Surrogate-model predictions

Task: estimate the surrogate r²SCAN+rVV10 result for orthorhombic FeB(110) on a hexagonal GdInO3(10-10) substrate (remark: this method failed a lab check: work of separation).
Answer: work of separation 1.7 J m⁻²

Q: What does surrogate r²SCAN+rVV10 give for cubic YPt3(100) on a trigonal La2O3(0001) substrate (remark: this method failed a lab check: work of separation)?
A: The work of separation is 1.3 J m⁻².